Machine-learning estimates, not calculations

Within estimated r2SCAN+rVV10, Pd(001) on Ti-ended Ti5Si3(0001) (Mn5Si3 structure) (remark: this method has passed no lab check, and failed one on pairs that react) is found to have an interface separation energy of 4.89 J/m^2.
MoSi2-type TaNi2(001) deposited on monoclinic HfZrO4(001) [ferroelectric hafnia (100)] was studied in estimated r2SCAN+rVV10 (remark: this method failed a lab check: work of separation), where its work of separation per unit area equals 1.77 J/m^2.
orthorhombic Cu3Sn(100) deposited on hexagonal Pd2Si(0001) was studied in estimated r2SCAN+rVV10, where its work of separation per unit area equals 2.6 J/m^2.
Within estimated r2SCAN+rVV10, fcc Pt(111) deposited on trigonal Ti3O(0001) is found to have a work of separation per unit area of 6.57 J/m^2.